## crystalline AgPt/ZrO$_2$ interface
ML-r2SCAN results
remark: a learned potential made the glass; this method failed a lab check
effective work function: 4.77 eV